Surrogate-model predictions

Within estimated HSE06, Ga on Ge's site next to Na on Ge's site in rutile GeO2 (space group P42/mnm) is found to have a pairing energy (energy cost of separating the pair) for (Ga_Ge-Na_Ge)^4- formed from Ga_Ge^- + Na_Ge^3- of -1.2 eV.